Machine-learning estimates, not calculations

surrogate r2SCAN+rVV10 run on Sr2NBr (0001) on top of LaSF (001) finished: work of separation = 0.34 J/m^2
surrogate r2SCAN+rVV10 run on Mo3Si (110) on top of NbGa3 (112) finished: work of separation = 4.02 J/m^2